Values estimated by a neural network for possibly hypothetical materials

ML-r2SCAN meta-GGA predicts that Y2O(SO3)2 in P42/ncm, No. 138 has a G of 61 GPa.
ML-r2SCAN meta-GGA gives olivine-type Mn2GeSe4 an effective mass of holes of 0.85 m0.
ML-r2SCAN+rVV10 predicts that Pm-3m SrHg(100) on Fm-3m PbSe(100) (remark: this method failed a lab check) has a work of interfacial separation of 1.04 J/m².
ML-r2SCAN+rVV10 with HSE06 band edges predicts that the bcc V (100)/rhombohedral InF3 (01-12) contact, lattice match 2 (remark: this method failed a lab check) has an electron injection barrier of 0.21 eV.
ML-r2SCAN+D4 gives Sb4PTe7 (01-13) in P-3m1, No. 164 a workfunction of 4.55 eV.
ML-HSE06 hybrid DFT predicts that Br on S's site in Al2S3 in I41/amd (remark: further charges may be stable) has a (+1/0) thermodynamic transition level above the valence band edge of 2.54 eV.
ML-r2SCAN meta-GGA gives InNi on top of amorphous SiO2 (remark: a learned potential made the glass; this method failed a lab check) an EWF of 4.08 eV.
ML-r2SCAN meta-GGA gives Ba2Ti2Al2Zn3N8 in P6322, No. 182 an effective mass of holes of 1.76 m0.
ML-r2SCAN+rVV10 gives Ba2PdIn (01-12) in R3m, No. 160 a workfunction of 2.49 eV.
ML-HSE06 hybrid DFT gives Ba5Hf2N6 in P212121 an estimated band gap of 2.61 eV.
ML-r2SCAN meta-GGA predicts that largely disordered Ir3Lu on top of amorphous ZrO2, with 7 interfacial O atoms per nm² (remark: a learned potential made the glass; this method failed a lab check) has an EWF of 4.79 eV.
ML-GGA-PBEsol gives Hf12V12Cr2As13 in Pmm2 an incompressibility of 178 GPa.
ML-r2SCAN+rVV10 predicts that LaMg3AsP2 in P3m1, No. 156 has a formation energy of -1.10 eV/atom.
ML-r2SCAN+rVV10 with HSE06 band edges gives a substitutional Ho impurity at the W site in ordered W0.5Mo0.5Se2 in P-6m2, No. 187 (remark: further charges may be stable; 4f levels left out) a (0/−1) thermodynamic transition level above the valence band edge of 0.25 eV.
ML-HSE06 hybrid DFT gives Ge2P2Se6 (10-1) in P21/c, No. 14 (from the bulk band edges) an E_vac − E_VBM of 5.87 eV.
ML-r2SCAN+rVV10 predicts that amorphous Ga82Zr18 oxynitride with 82% N (remark: a learned potential made the glass) has a material density of 5.45 g/cm^3.
ML-r2SCAN+rVV10 gives a Zn (0001)/ScN (001) stack (remark: this method failed a lab check) a work of separation (WoS) of 1.06 J/m².
ML-HSE06 hybrid DFT gives Ba4GeN4 in P-1, No. 2 an electronic dielectric constant of 6.07.
ML-r2SCAN+rVV10 gives amorphous Nb51Zr49 oxide (remark: a learned potential made the glass) a formation energy per atom of -3.22 eV/atom.
ML-r2SCAN+rVV10 gives Sc3GaO6 in Cmc21, No. 36 an incompressibility of 179 GPa.
an ML model of a dielectric-dependent hybrid with spin–orbit coupling predicts that the interface of Sr0.5Ca0.5Hf0.5Sn0.5O3 with CaHf0.25Sn0.75O3, pseudomorphic on BaTiO3(001) (remark: this method failed a lab check) has a CBM of CaHf0.25Sn0.75O3 relative to Sr0.5Ca0.5Hf0.5Sn0.5O3 of -1.27 eV.
ML-r2SCAN meta-GGA gives the (001) surface of Na4Pd2O in Pmma a workfunction of 2.41 eV.
ML-r2SCAN+rVV10 with HSE06 band edges predicts that the monoclinic PbTi3O7 (001)/trigonal Si3N4 (10-10) heterointerface has a VBM of PbTi3O7 relative to Si3N4 of -0.81 eV.
ML-r2SCAN meta-GGA gives Mn10InPd4PtRh2 in P-62m, No. 189 a plasma frequency of 2.84 eV.
ML-r2SCAN meta-GGA predicts that non-crystalline Se80S20 (remark: a learned potential made the glass) has a static relative permittivity εr of 7.21.
ML-r2SCAN meta-GGA predicts that a neutral missing Ca atom in Ca3Ti2O10 in Amm2, No. 38 (under calcium-rich conditions) has a defect formation energy of 8.47 eV.
ML-r2SCAN meta-GGA gives largely disordered YBa on top of amorphous ZrO2, with 7 interfacial O atoms per nm² (remark: a learned potential made the glass) a work of separation W_sep without relaxation of 3.79 J/m².
ML-r2SCAN meta-GGA gives a neutral missing Co atom in Co6InGe in P4/mmm, No. 123 (under cobalt-rich conditions) a defect formation energy of 0.51 eV.
ML-r2SCAN+rVV10 with HSE06 band edges predicts that a Pt3Sn (111)/polar orthorhombic hafnia-structured HfO2 (110) stack has an electron injection barrier of 3.27 eV.
ML-r2SCAN meta-GGA gives ordered HgTe0.875Se0.125 in F-43m, No. 216 a bulk resistivity at room temperature of 81 uOhm cm.
ML-r2SCAN+D4 predicts that TeAg2S4 in P2/m, No. 10 has a G of 15.0 GPa.
ML-HSE06 hybrid DFT predicts that Na2ZnRhF7 in Imma, No. 74 has an estimated band gap of 3.97 eV.